Calculated results with some random noise added

Formula & Space group & System & Functional & Remark & Result \\
\hline
monoclinic ZrO2 & - & first-neighbour pair formed by one Ti atom in place of a host Zr atom and F on the O sublattice & approximate HSE06 & - & energy released by the reaction F_O(+1) + Ti_Zr(-1) → F_O–Ti_Zr(0) 0.15 eV \\
polar orthorhombic HfO2 & Pca21 & La at a Hf site beside Al replacing a Hf atom & approximate HSE06 & the host may rearrange around Al_Hf–La_Hf(0) & complex binding energy, Al_Hf(0) + La_Hf(0) → Al_Hf–La_Hf(0) 2.55 eV \\
bulk 2H-MoS2 & - & C_S-Ti_Mo complex & approximate HSE06 & - & binding energy (positive if they attract) (C_S(0) + Ti_Mo(-1) → C_S–Ti_Mo(-1)) 0.04 eV \\
α-CaF2 & - & vacancy of Ca next to interstitial F & approximate HSE06 & the host may rearrange around v_Ca(0) & binding energy of the neutral pair 1.41 eV \\
HfZrO4 & Pc & first-neighbour pair formed by F at a site normally held by O and La on the Zr sublattice, an ordered alloy & approximate HSE06 & - & complex binding energy, F_O(+1) + La_Zr(-1) → F_O–La_Zr(0) 0.2 eV \\
bulk hexagonal BN & - & one Mg atom in place of a host B atom adjacent to the H_i defect & approximate HSE06 & - & equilibrium binding energy at the valence band's top 1.34 eV \\
InGaZnO4 & P2/m & nearest-neighbor pair of the In vacancy and Li replacing a Zn atom, an ordered alloy & approximate HSE06 & Li_Zn–v_In(0) can rearrange into a lower defect; the host may rearrange around Li_Zn–v_In(0); Li_Zn–v_In can rearrange into a lower defect; the host may rearrange around v_In(0) & neutral-state association energy 0.78 eV \\
SiGe, ordered as zinc blende (the real alloy is random) & - & B_Ge-P_Si pair & approximate HSE06 & P_Si(+1) can rearrange into a lower defect & equilibrium binding energy at mid-gap 0.18 eV \\
hexagonal La2O3 & P-3m1 & Ge on the La sublattice immediately neighbouring an empty O lattice site & approximate HSE06 & - & binding energy (positive if they attract) (Ge_La(-3) + v_O(0) → Ge_La–v_O(-3)) 1.35 eV \\
cubic InP & F-43m & vacancy on the In sublattice and the Zn_In substitutional defect side by side & approximate HSE06 & Zn_In–v_In(0) can rearrange into a lower defect; the host may rearrange around Zn_In–v_In(0); Zn_In–v_In can rearrange into a lower defect; v_In(0) can rearrange into a lower defect; the host may rearrange around v_In(0); v_In can rearrange into a lower defect & binding energy in the neutral charge state 2.24 eV \\
2H-WS2 & P63/mmc & O at a site normally held by S and substitutional N on the S site side by side & approximate HSE06 & - & complex binding energy, N_S(-1) + O_S(0) → N_S–O_S(-1) 0.36 eV \\
4H-SiC & P63mc & extra C atom between lattice sites adjacent to substitutional Al on the Si site & approximate HSE06 & - & binding energy (positive if they attract) (Al_Si(-1) + C_i(+2) → Al_Si–C_i(+1)) 2.09 eV \\
quartz (SiO2) & P3221 & N substituting for O next to S replacing an O atom & approximate HSE06 & - & neutral complex dissociation energy 0.58 eV \\
bixbyite In2O3 & - & Zr_In-V_O pair & approximate HSE06 & - & binding energy (positive if they attract) (Fermi level at the host's own trapped hole's level) -1.01 eV \\
rutile SnO2 & - & complex of fluorine at an oxygen site and fluorine on the oxygen site & approximate HSE06 & - & binding energy (positive if they attract) (Fermi level at the valence band's top) -0.25 eV \\
silicon & - & interstitial H paired with a single Ag atom replacing Si at nearest-neighbour distance & approximate HSE06 & - & defect-pair binding energy for Ag_Si(0) + H_i(+1) → Ag_Si–H_i(+1) 1.24 eV \\